Properties predicted by machine learning for possibly hypothetical materials.

Calculations on ZrBi on InAlAs2(001) with ML-r2SCAN with HSE06 band edges (remark: this method failed a lab check) yield an electron barrier of 0.35 eV.